Estimated by a model fitted to DFT

Within surrogate r2SCAN+rVV10, hafnium (0001) (P6₃/mmc) grown on silicon carbide (110) (F-43m) (remark: this method failed a lab check: work of separation) is found to have an ideal work of separation of 4.69 J/m².